Y$_3$Ag$_2$Al$_2$ in #12 was studied in ML-r²SCAN, where its plasma frequency equals 3.0 eV. Within ML-r2SCAN, from the Fermi surface, Al7Fe12Ge11 in P2/c is found to have a mean plasma frequency of 1.4 eV. CaAlSi in #62 was studied in ML-r²SCAN, where its plasma frequency equals 3.7 eV. Within ML-r2SCAN, from the Fermi surface, Ho$_3$Mg$_2$ in #162 is found to have a mean plasma frequency of 2.5 eV. La$_4$ZnSn$_3$ in #25 was studied in ML-r²SCAN, where its plasma frequency equals 2.0 eV. Tm$_7$Zn$_2$Fe$_6$Si$_7$BP$_7$ in #10 was studied in ML-r²SCAN, where its plasma frequency equals 1.8 eV. Within ML-r²SCAN, ZrTi$_5$Ni$_6$ in #65 is found to have a plasma frequency of 3.9 eV. Within ML-r²SCAN, InCo2Dy in Pmma, orthorhombic is found to have a plasma frequency of 2.8 eV. Within ML-r²SCAN, LiTiNH in #123 is found to have a plasma frequency of 4.5 eV. Within ML-r²SCAN, TmCoC2 in Amm2 is found to have a plasma frequency of 2.4 eV. ordered IrIn$_{0.2}$Ga$_{0.8}$ in #123 was studied in ML-r²SCAN, where its plasma frequency equals 5.0 eV. Within ML-r2SCAN, from the Fermi surface, LiNi$_2$H$_3$ in #139 is found to have a mean plasma frequency of 4.9 eV. Sc2Mg3Mn2 in Cmmm was studied in ML-r²SCAN, where its plasma frequency equals 3.4 eV. Sc$_6$As$_2$SiN in #225 was studied in ML-r²SCAN, where its plasma frequency equals 3.2 eV. Within ML-r²SCAN, Ba5Mg2InAg2Rh in I4/mmm is found to have a plasma frequency of 2.6 eV. Within ML-r²SCAN, ordered LaGa$_{0.75}$Al$_{0.25}$ in #25 is found to have a plasma frequency of 2.2 eV.